formula, symmetry, case, method, remark, result
Ni (001)/sinoite-structured Si2N2O (110), -, -, ML-r²SCAN+rVV10 with HSE06 band edges, -, Schottky barrier height for electrons 4.16 eV
BeHfS3 (beryllium hafnium sulfide), "Pnma, orthorhombic", chlorine on the sulfur site, ML-r²SCAN with HSE06 band edges, further charges may be stable, ε(0/+) − E_v 2.25 eV